Properties predicted by machine learning for materials that may not exist (not calculations):

We ran ML-r2SCAN+rVV10 on ScAl₃ (100) (Pm3̄m) deposited on MgAg (111) (Pm3̄m) and found that its contact potential is 0.27 eV.
When Ca (100) (Fm3̄m) deposited on Rh (100) (Fm3̄m) is calculated with ML-r2SCAN+rVV10, the contact potential is -2.30 eV.